Within ML-r2SCAN+rVV10, Na4Pt2Sb4H in P4/mnc is found to have a volumetric mass density of 6.71 g/cm³.
rhombohedral SrNaMg$_{2}$In$_{4}$ in R$\bar{3}$m, no. 166 was studied in ML-r²SCAN, where its elastic modulus equals 38.1 GPa.
Within ML-r²SCAN, monoclinic LaYIrGe$_{2}$ in C2/m, no. 12 is found to have a volume per atom of 22.6 Å³/atom.
rhombohedral YBa$_{2}$Pt$_{9}$ in R$\bar{3}$m, no. 166 was studied in ML-r²SCAN, where its elastic modulus equals 142 GPa.